Surrogate-model predictions

| crystal | system | method | remark | transition level above valence band (+1/0) [eV] |
|---|---|---|---|---|
| β-Ga2O3 | Fe substituting for Ga with one Fe atom in place of a host Ga atom as its nearest neighbour | surrogate HSE06 | shallow levels aren't counted | 0.67 |